Rough figures, taken from calculations and perturbed at random

ZnO [P63mc], C_O-V_O pair carrying total charge 0, wurtzite; approximate HSE06; kinetic barrier to long-range diffusion (in all three dimensions): 2.13 eV